# ML estimates for materials that may not exist (not calculations)

BiSr4CsSb2 (#123) was studied in ML-r²SCAN+rVV10, where its hole effective mass along [001] equals 0.63 m0.